Learned estimates of DFT results for materials that may not exist.

When a dilute Hf solute in Nb in Im-3m is calculated with ML-r²SCAN, the heat of solution from its element is 0.28 eV.

When Pm-3m SrMg(110) on P4/nmm TmOI(001), fit 2 is calculated with ML-r²SCAN+rVV10 with HSE06 band edges (remark: this method failed a lab check; 4f levels left out), the electron barrier is 0.36 eV.

We ran ML-r²SCAN+rVV10 with HSE06 band edges on BaAu₂O₄ (112) (I4₁/a) covered by Gd₂Ti₂O₇ (100) (Fd3̄m) (remark: 4f levels left out) and found that its valence offset (film less substrate) is -0.93 eV.

We ran ML-r²SCAN on amorphous Pb79Pd21 oxide (remark: a learned potential made the glass) and found that its static dielectric constant is 18.7.